These calculated values have been blurred a little, so none is exact.

Question: For sample 4 of silicon contacted by amorphous Ti<sub>0.33</sub>Si<sub>0.67</sub> with the Si atom at site 3 of plane 1 (adjacent to 1 Ti and 3 Si) replaced by Al, what is the segregation energy from the bulk in approximate HSE06 + spin-orbit coupling? Answer: about -1.3 eV.
For migration of the La<sub>B</sub>–V<sub>B</sub> pair in zinc-blende BN (q=-3), we find the approximate r²SCAN migration barrier (in all three dimensions) to be 5.01 eV.
The hole barrier from the first layer into the second that approximate HSE06 + spin-orbit coupling assigns to the Ga<sub>0.1875</sub>Al<sub>0.8125</sub>P/Al<sub>0.9375</sub>In<sub>0.0625</sub>P heterojunction, strained to AlP (110) is about -0.05 eV.
Based on approximate r2SCAN with HSE06 band edges, the hole barrier for 4H-SiC (000-1) covered by PdSn<sub>4</sub> (remark: this method failed its lab check) is estimated at about 0.9 eV.
The approximate r²SCAN upper bound on the migration barrier (in all three dimensions) for F migration by the interstitial mechanism in HfZrO4 (Pc, ordered ferroelectric, charge -1) is about 2.8 eV.
The entry for In<sub>0.5</sub>Al<sub>0.5</sub>As on InP(001) with F incorporated interstitially at the interface (1.43·10¹⁴ at./cm²) records the approximate HSE06 partition energy (inside In0.5Al0.5As less inside InP) as -0.77 eV.
For the partition energy (inside Si0.5Ge0.5 less inside Si) of gallium occupying Ge or Si lattice sites at the interface of Si<sub>0.5</sub>Ge<sub>0.5</sub> on (001)-oriented silicon (1.69·10¹⁴ at./cm²) (remark: the alloy is an ordered stand-in), approximate HSE06 yields -0.5 eV.
Approximate r²SCAN puts the transition level above valence band (0/-2) for a La–La defect pair (La<sub>Zr</sub>–La<sub>Zr</sub>) in ordered Hf<sub>0.5</sub>Zr<sub>0.5</sub>O<sub>2</sub> (Pc, ordered alloy structure) (remark: La_Zr–La_Zr(0) has rearranged away from the named sites; the host may rearrange around La_Zr–La_Zr(0)) at 0.6 eV.
Turning to B in Ta at 550 K, the approximate r²SCAN segregation energy at the deepest site amounts to -3.15 eV.
The approximate r2SCAN (VASP, relaxed) value of the segregation energy from the bulk for substitutional B on Si site 2 (3 Ge and 1 Si neighbors) in layer 4 of the a-Ti<sub>0.33</sub>(Si,Ge)0.67/Si<sub>0.5</sub>Ge<sub>0.5</sub> interface (sample 4) is -0.06 eV.
Q: What is the approximate HSE06 transition level below conduction band (0/-1) for a Be–Si defect pair (Be<sub>C</sub>–Si<sub>C</sub>) in cubic diamond (C)? A: 1.42 eV.
Going by approximate r²SCAN, the metastable transition level above valence band (0/-1) for an O–O defect pair (O<sub>N</sub>–O<sub>N</sub>) in AlN should be 4.99 eV.
In this work, the binding energy (positive if they attract) (N_O(+2) + Y_Ge(+1) → N_O–Y_Ge(+3)) for a N–Y defect pair (N<sub>O</sub>–Y<sub>Ge</sub>) in quartz-type GeO<sub>2</sub> (remark: N_O–Y_Ge(+3) can rearrange into a lower defect; N_O–Y_Ge(+3) may not be converged; N_O–Y_Ge can rearrange into a lower defect; a lower state of N_O–Y_Ge(+3) may be missing; the host may rearrange around N_O(+2); Y_Ge can rearrange into a lower defect; the host may rearrange around Y_Ge(+1)) at the approximate HSE06 level is 2.5 eV.
Note that the approximate r²SCAN binding energy (positive if they attract) (S_O(0) + Ta_Hf(-1) → S_O–Ta_Hf(-1)) for a S–Ta defect pair (S<sub>O</sub>–Ta<sub>Hf</sub>) in monoclinic HfO<sub>2</sub> (remark: a level of S_O–Ta_Hf may be missing) is about 0.78 eV.
The short answer is that the approximate r²SCAN unrelaxed work of separation for CuNi on amorphous HfO2 (remark: a learned potential made the glass) is about 1.1 J/m².
Using approximate r²SCAN, we find that the segregation energy (from the interior of Al0.25Ga0.75N) for substitutional C on the N site at the Al<sub>0.25</sub>Ga<sub>0.75</sub>N/GaN(0001) interface (2.85·10¹⁴ at./cm²) is about -0.4 eV.
In approximate r²SCAN, the lowest energy found relative to the nearest pair (charge -1, 4.61 Å apart) associated with a C–Re defect pair (C<sub>S</sub>–Re<sub>Mo</sub>) in molybdenite (MoS<sub>2</sub>) (P6<sub>3</sub>/mmc) is 0.82 eV.
Within the approximate r2SCAN (VASP, relaxed) approximation, the segregation energy from the bulk for the boron dopant replacing silicon at site 2 of atomic plane 2 (coordinated by 4 Si) at the interface between silicon and amorphous Ni<sub>0.50</sub>Si<sub>0.50</sub>, sample 4 takes the value about 0.09 eV.
